Cr4Pt15Cu in P4/mmm / ML-r2SCAN / Drude plasma energy ħΩ_p 4.4 eV
HoYZn in Pnma / ML-r2SCAN / Drude plasma energy ħΩ_p 1.5 eV
CaMg5Sn3 in Cmcm / ML-r2SCAN / Drude plasma energy ħΩ_p 1.3 eV
Y5Pd4Zn in R-3m / ML-r2SCAN / Drude plasma energy ħΩ_p 5.0 eV
Ti2Nb2Rh in I4/mmm / ML-r2SCAN / Drude plasma energy ħΩ_p 4.5 eV
Y9Sc6Al5Zn15 in C2/m / ML-r2SCAN / Drude plasma energy ħΩ_p 2.1 eV
Hf3Pt2CuZn3 in P-62m / ML-r2SCAN / Drude plasma energy ħΩ_p 3.8 eV
Ba3CuTe2O9 in P-3m1 / ML-r2SCAN / Drude plasma energy ħΩ_p 2.3 eV
Sr2Al13CuNi4 in I4/mmm / ML-r2SCAN / Drude plasma energy ħΩ_p 4.5 eV
Y2NiNbGe4 in Amm2 / ML-r2SCAN / Drude plasma energy ħΩ_p 3.0 eV
Sr2Rh2ZnSi in Ibam / ML-r2SCAN / Drude plasma energy ħΩ_p 3.0 eV
ZrCrZn11 in C2221 / ML-r2SCAN / Drude plasma energy ħΩ_p 3.1 eV